Machine-learning estimates, not calculations

{"compound": "YI₃(0001) [R3̄] grown on RbLaSe₂(0001) [R3̄m]", "method": "surrogate r2SCAN+rVV10", "work of separation [J/m²]": 0.15}
{"compound": "PtIn₂(110) [Fm3̄m] grown on Ti₅Si₄(101) [P4₁2₁2]", "method": "surrogate r2SCAN+rVV10", "work of separation [J/m²]": 2.5}
{"compound": "HoNiSb(110) [F4̄3m] grown on Li₂Te(110) [Fm3̄m]", "method": "surrogate r2SCAN+rVV10", "work of separation [J/m²]": 1.19}
{"compound": "Ag(111) [Fm3̄m] grown on Mo₂C(010) [Pbcn]", "method": "surrogate r2SCAN+rVV10", "work of separation [J/m²]": 2.76}
{"compound": "P63/mmc NiSb(10-11) on R-3m KSmS2(10-14)", "method": "surrogate r2SCAN+rVV10", "remark": "this method failed a lab check: work of separation", "work of separation [J/m²]": 1.01}
{"compound": "ZrIr₃(111) [Pm3̄m] grown on Ta₄AlC₃(0001) [P6₃/mmc]", "method": "surrogate r2SCAN+rVV10", "work of separation [J/m²]": 5.54}
{"compound": "Pm-3n Mo3Si(100) on Im-3m Nb(110)", "method": "surrogate r2SCAN+rVV10", "work of separation [J/m²]": 4.53}
{"compound": "SrCuAs(112̄0) [P6₃/mmc] grown on LiI(111) [Fm3̄m]", "method": "surrogate r2SCAN+rVV10", "work of separation [J/m²]": 0.78}
{"compound": "Rh(001) coating on BaO-terminated BaSnO₃(001)", "method": "surrogate r2SCAN+rVV10", "remark": "this method failed a lab check: a work of adhesion's change between two substrates", "work of separation [J/m²]": 1.05}
{"compound": "MoO₂(101) [P4₂/mnm] grown on Cu(111) [Fm3̄m]", "method": "surrogate r2SCAN+rVV10", "work of separation [J/m²]": 1.75}
{"compound": "MgSiAs₂(001) [I4̄2d] grown on BeTe(100) [F4̄3m]", "method": "surrogate r2SCAN+rVV10", "work of separation [J/m²]": 1.56}
{"compound": "P21/m Ir4Si5(001) on P-6m2 TaN(10-11)", "method": "surrogate r2SCAN+rVV10", "work of separation [J/m²]": 3.76}
{"compound": "Tc(101̄1) [P6₃/mmc] grown on PbBr₂(001) [Pnma]", "method": "surrogate r2SCAN+rVV10", "remark": "this method failed a lab check: work of separation", "work of separation [J/m²]": 1.07}
{"compound": "NbSi₂(101̄0) [P6₂22] grown on PdSi(111) [Pnma]", "method": "surrogate r2SCAN+rVV10", "work of separation [J/m²]": 3.01}
{"compound": "Ir(111) coating on BaWO₄(101)", "method": "surrogate r2SCAN+rVV10", "remark": "this method failed a lab check: a work of adhesion's change between two substrates", "work of separation [J/m²]": 0.63}
{"compound": "InGaO₃(0001) [P6₃/mmc] grown on K₂PdCl₆(111) [Fm3̄m]", "method": "surrogate r2SCAN+rVV10", "work of separation [J/m²]": 0.42}
{"compound": "R32 Ni3S2(10-11) on Pm-3m TiRu(100)", "method": "surrogate r2SCAN+rVV10", "work of separation [J/m²]": 3.66}
{"compound": "VTc(110) [Pm3̄m] grown on MoC(101̄0) [P6̄m2]", "method": "surrogate r2SCAN+rVV10", "work of separation [J/m²]": 6.09}
{"compound": "ZnO₂H₂(101) [P2₁2₁2₁] grown on BaBr₂(100) [Pnma]", "method": "surrogate r2SCAN+rVV10", "work of separation [J/m²]": 0.76}
{"compound": "I4/mcm Nb5Si3(110) on Im-3m Mo(110)", "method": "surrogate r2SCAN+rVV10", "work of separation [J/m²]": 4.81}
{"compound": "CaMg₂As₂(101̄1) [P3̄m1] grown on Ba₃P₁₄(010) [P2₁/c]", "method": "surrogate r2SCAN+rVV10", "work of separation [J/m²]": 0.4}
{"compound": "Co₂FeGa(111) [Fm3̄m] grown on ScSb(100) [Fm3̄m]", "method": "surrogate r2SCAN+rVV10", "work of separation [J/m²]": 2.57}
{"compound": "Nb₂Se(100) [C2/m] grown on Nb₆C₅(111̄) [C2/m]", "method": "surrogate r2SCAN+rVV10", "work of separation [J/m²]": 2.46}
{"compound": "RhSi(110) [P2₁3] grown on WSi₂(001) [I4/mmm]", "method": "surrogate r2SCAN+rVV10", "work of separation [J/m²]": 3.01}
{"compound": "Im-3m Cr(110) on Im-3m W(100)", "method": "surrogate r2SCAN+rVV10", "work of separation [J/m²]": 4.5}
{"compound": "TiSi₂(021) [Cmcm] grown on Os(0001) [P6₃/mmc]", "method": "surrogate r2SCAN+rVV10", "work of separation [J/m²]": 4.49}
{"compound": "Mo₂C(010) [Pbcn] grown on HfMo₂(110) [Fd3̄m]", "method": "surrogate r2SCAN+rVV10", "work of separation [J/m²]": 5.22}
{"compound": "Gd₂BiO₂(103) [I4/mmm] grown on TaP(001) [I4₁md]", "method": "surrogate r2SCAN+rVV10", "work of separation [J/m²]": 2.9}
{"compound": "Pnma Sb2Se3(100) on F-43m YNiBi(110)", "method": "surrogate r2SCAN+rVV10", "work of separation [J/m²]": 1.11}
{"compound": "Rh(100) [Fm3̄m] grown on TiSb₂(112) [I4/mcm]", "method": "surrogate r2SCAN+rVV10", "work of separation [J/m²]": 3.66}
{"compound": "Ta(110) [Im3̄m] grown on NbB₂(0001) [P6/mmm]", "method": "surrogate r2SCAN+rVV10", "work of separation [J/m²]": 6.5}
{"compound": "LaCuOS(001) [P4/nmm] grown on CaTe(100) [Fm3̄m]", "method": "surrogate r2SCAN+rVV10", "work of separation [J/m²]": 0.86}